Ca₀.₅Pb₀.₅Zr₀.₂₅Ti₀.₇₅O₃/KTaO₃ on a (001) SrZr₀.₇₅Ge₀.₂₅O₃ substrate by an ML model of a dielectric-dependent hybrid + SOC (remark: this method failed a lab check) => hole barrier from the first layer into the second 1.1 eV
SrTiO₃/Pb₀.₅Ba₀.₅TiO₃ on a (001) NdScO₃ substrate by an ML model of a dielectric-dependent hybrid + SOC (remark: this method failed a lab check) => hole barrier from the first layer into the second -0.5 eV
LaAl0.75Sc0.25O3/Ba0.5Sr0.5TiO3 on LaGaO3(001) by an ML model of a dielectric-dependent hybrid + SOC (remark: this method failed a lab check) => hole barrier from the first layer into the second -0.3 eV
Pb₀.₅Sr₀.₅TiO₃/YAlO₃ on a (001) AgSbO₃ substrate by an ML model of a dielectric-dependent hybrid + SOC (remark: this method failed a lab check) => hole barrier from the first layer into the second 1.3 eV
BiAlO₃/CaSnO₃ on a (001) AgNbO₃ substrate by an ML model of a dielectric-dependent hybrid + SOC (remark: this method failed a lab check) => hole barrier from the first layer into the second 1.4 eV
β-Ga₁.₂₅Al₀.₇₅O₃/β-In₀.₅Al₁.₅O₃ on a (010) β-Al₁.₅In₀.₂₅Ga₀.₂₅O₃ substrate by an ML model of a dielectric-dependent hybrid + SOC (remark: this method failed a lab check) => hole barrier from the first layer into the second 0.3 eV
LaYO3/BaSnO3 on BaHf0.25Sn0.75O3(001) by an ML model of a dielectric-dependent hybrid + SOC (remark: this method failed a lab check) => hole barrier from the first layer into the second 0.5 eV
Ca₀.₅Pb₀.₅Zr₀.₂₅Ti₀.₇₅O₃/NaSbO₃ on a (001) AgNbO₃ substrate by an ML model of a dielectric-dependent hybrid + SOC (remark: this method failed a lab check) => hole barrier from the first layer into the second 2.0 eV
K₀.₅Na₀.₅Ta₀.₇₅Nb₀.₂₅O₃/KSbO₃ on a (001) PbTiO₃ substrate by an ML model of a dielectric-dependent hybrid + SOC (remark: this method failed a lab check) => hole barrier from the first layer into the second 0.2 eV
KSb₀.₂₅Ta₀.₇₅O₃/LaY₀.₅Al₀.₅O₃ on a (001) BaZrO₃ substrate by an ML model of a dielectric-dependent hybrid + SOC (remark: this method failed a lab check) => hole barrier from the first layer into the second 0.0 eV
β-In0.25Ga1.75O3/β-Al1.5In0.5O3 on β-Al0.75Ga1.25O3(001) by an ML model of a dielectric-dependent hybrid + SOC (remark: this method failed a lab check) => hole barrier from the first layer into the second 0.3 eV
β-Al₁.₅In₀.₂₅Ga₀.₂₅O₃/β-Al₁.₂₅In₀.₂₅Ga₀.₅O₃ on a (010) β-Al₀.₅Ga₁.₅O₃ substrate by an ML model of a dielectric-dependent hybrid + SOC (remark: this method failed a lab check) => hole barrier from the first layer into the second -0.1 eV
PbTi₀.₂₅Hf₀.₇₅O₃/KNb₀.₅Ta₀.₅O₃ on a (001) GdScO₃ substrate by an ML model of a dielectric-dependent hybrid + SOC (remark: this method failed a lab check) => hole barrier from the first layer into the second 1.0 eV
PbZr0.75Sn0.25O3/BiAlO3 on LaGaO3(001) by an ML model of a dielectric-dependent hybrid + SOC (remark: this method failed a lab check) => hole barrier from the first layer into the second 0.3 eV
β-Al1.25Ga0.75O3/β-Al0.25In0.5Ga1.25O3 on β-AlIn0.25Ga0.75O3(−201) by an ML model of a dielectric-dependent hybrid + SOC (remark: this method failed a lab check) => hole barrier from the first layer into the second -0.7 eV
NaNbO₃/Ca₀.₅Ba₀.₅TiO₃ on a (001) YInO₃ substrate by an ML model of a dielectric-dependent hybrid + SOC (remark: this method failed a lab check) => hole barrier from the first layer into the second -0.1 eV
Ag₀.₅K₀.₅NbO₃/LaLu₀.₂₅Al₀.₇₅O₃ on a (001) NdGaO₃ substrate by an ML model of a dielectric-dependent hybrid + SOC (remark: this method failed a lab check) => hole barrier from the first layer into the second 0.2 eV
KTaO₃/NaSbO₃ on a (001) PbSn₀.₅Ti₀.₅O₃ substrate by an ML model of a dielectric-dependent hybrid + SOC (remark: this method failed a lab check) => hole barrier from the first layer into the second 0.4 eV
β-Al1.5In0.25Ga0.25O3/β-Al1.25Ga0.75O3 on β-Al1.25In0.25Ga0.5O3(001) by an ML model of a dielectric-dependent hybrid + SOC (remark: this method failed a lab check) => hole barrier from the first layer into the second -0.1 eV
β-In₀.₅Al₀.₅GaO₃/β-Ga₁.₇₅In₀.₂₅O₃ on a (−201) β-Al₁.₅Ga₀.₅O₃ substrate by an ML model of a dielectric-dependent hybrid + SOC (remark: this method failed a lab check) => hole barrier from the first layer into the second 0.3 eV
CaTi₀.₇₅Zr₀.₂₅O₃/KNbO₃ on a (001) KTaO₃ substrate by an ML model of a dielectric-dependent hybrid + SOC (remark: this method failed a lab check) => hole barrier from the first layer into the second -0.2 eV
BiScO3/KNbO3 on CaSnO3(001) by an ML model of a dielectric-dependent hybrid + SOC (remark: this method failed a lab check) => hole barrier from the first layer into the second 0.8 eV
NaTaO₃/KSbO₃ on a (001) SrTiO₃ substrate by an ML model of a dielectric-dependent hybrid + SOC (remark: this method failed a lab check) => hole barrier from the first layer into the second 0.0 eV
LaLuO3/Ba0.5Sr0.5Zr0.75Sn0.25O3 on Ba0.5Pb0.5Hf0.25Sn0.75O3(001) by an ML model of a dielectric-dependent hybrid + SOC (remark: this method failed a lab check) => hole barrier from the first layer into the second 0.9 eV
Ag₀.₅K₀.₅NbO₃/KNbO₃ on a (001) Ba₀.₅Pb₀.₅TiO₃ substrate by an ML model of a dielectric-dependent hybrid + SOC (remark: this method failed a lab check) => hole barrier from the first layer into the second 0.3 eV
SrSnO₃/KTaO₃ on a (001) SrHf₀.₇₅Ti₀.₂₅O₃ substrate by an ML model of a dielectric-dependent hybrid + SOC (remark: this method failed a lab check) => hole barrier from the first layer into the second -0.6 eV
SrZr0.75Hf0.25O3/BaZrO3 on KTaO3(001) by an ML model of a dielectric-dependent hybrid + SOC (remark: this method failed a lab check) => hole barrier from the first layer into the second -0.1 eV
K0.5Na0.5NbO3/Ba0.5Sr0.5Zr0.75Sn0.25O3 on La0.5Bi0.5In0.5Y0.5O3(001) by an ML model of a dielectric-dependent hybrid + SOC (remark: this method failed a lab check) => hole barrier from the first layer into the second 0.7 eV
β-In₀.₅Al₁.₅O₃/β-Al₀.₂₅In₀.₂₅Ga₁.₅O₃ on a (−201) β-AlGaO₃ substrate by an ML model of a dielectric-dependent hybrid + SOC (remark: this method failed a lab check) => hole barrier from the first layer into the second -0.2 eV
Sr₀.₅Pb₀.₅Zr₀.₅Hf₀.₅O₃/SrSnO₃ on a (001) SrSnO₃ substrate by an ML model of a dielectric-dependent hybrid + SOC (remark: this method failed a lab check) => hole barrier from the first layer into the second 1.5 eV
NaTaO₃/KNbO₃ on a (001) Ba₀.₅Sr₀.₅TiO₃ substrate by an ML model of a dielectric-dependent hybrid + SOC (remark: this method failed a lab check) => hole barrier from the first layer into the second -0.2 eV
β-Al₁.₂₅In₀.₂₅Ga₀.₅O₃/β-Al₀.₂₅In₀.₅Ga₁.₂₅O₃ on a (−201) β-Ga₂O₃ substrate by an ML model of a dielectric-dependent hybrid + SOC (remark: this method failed a lab check) => hole barrier from the first layer into the second -0.5 eV